ScPtB₄ (P6/mmm); ML-r²SCAN; E_coh with spin-orbit coupling: 6.18 eV atom⁻¹
BaRh₆GeSb₃ (P-6m2); ML-r²SCAN; E_coh with spin-orbit coupling: 4.68 eV atom⁻¹
Sr₂CuPd₃Ni₄ (P-4m2); ML-r²SCAN; E_coh with spin-orbit coupling: 3.96 eV atom⁻¹
B2IrRh5 (P-3m1); ML-r²SCAN; E_coh with spin-orbit coupling: 5.79 eV atom⁻¹
YAgCu₆ (C2/m); ML-r²SCAN; E_coh with spin-orbit coupling: 3.85 eV atom⁻¹
Sr₂ZrF₈ (Cm); ML-r²SCAN; E_coh with spin-orbit coupling: 5.63 eV atom⁻¹
Sr₂Pb₃O₈ (C2/m); ML-r²SCAN; E_coh with spin-orbit coupling: 4.15 eV atom⁻¹
Sc₄AgAlN₂ (P-6m2); ML-r²SCAN; E_coh with spin-orbit coupling: 5.22 eV atom⁻¹
V₂Pt₂Se₇O (R3); ML-r²SCAN+rVV10; E_coh with spin-orbit coupling: 4.26 eV atom⁻¹
Be2RhPt3 (Cmmm); ML-r²SCAN; E_coh with spin-orbit coupling: 5.20 eV atom⁻¹
Pd₃Pt₃Al (Cmcm); ML-r²SCAN; E_coh with spin-orbit coupling: 4.92 eV atom⁻¹
Ba₂PtGa₃ (P-6m2); ML-r²SCAN; E_coh with spin-orbit coupling: 3.59 eV atom⁻¹
Sc2HfZrP4 (P2/m); ML-r²SCAN; E_coh with spin-orbit coupling: 5.74 eV atom⁻¹
AlO (Immm); ML-r²SCAN+rVV10; E_coh with spin-orbit coupling: 5.93 eV atom⁻¹
Zn₂Si₂P₃N (C2); ML-r²SCAN; E_coh with spin-orbit coupling: 3.90 eV atom⁻¹
GeCaPtO6 (P42nm); ML-r²SCAN; E_coh with spin-orbit coupling: 4.63 eV atom⁻¹
Sc2AgSn (P21/m); ML-r²SCAN; E_coh with spin-orbit coupling: 3.97 eV atom⁻¹
Co₆PtSi (C2/m); ML-r²SCAN; E_coh with spin-orbit coupling: 4.82 eV atom⁻¹
NbRh₂Sn₂ (Pmmn); ML-r²SCAN; E_coh with spin-orbit coupling: 5.08 eV atom⁻¹
Al₃Si₂Pd₂RuW₂ (P4mm); ML-r²SCAN; E_coh with spin-orbit coupling: 5.44 eV atom⁻¹
Ra8PtSi2O14 (C2/m); ML-r²SCAN; E_coh with spin-orbit coupling: 5.32 eV atom⁻¹
HfPdRhCu (Pmmm); ML-r²SCAN; E_coh with spin-orbit coupling: 5.54 eV atom⁻¹
Y6Pt2Au (P-3m1); ML-r²SCAN; E_coh with spin-orbit coupling: 5.08 eV atom⁻¹
NaInTeS (Cc); ML-r²SCAN+rVV10; E_coh with spin-orbit coupling: 3.09 eV atom⁻¹